Estimated by a model fitted to DFT

Compound, Case, Method, Migration barrier [eV]
SiC, "As on interstitial sites carrying total charge +1, 4H", ML-predicted HSE06, 2.45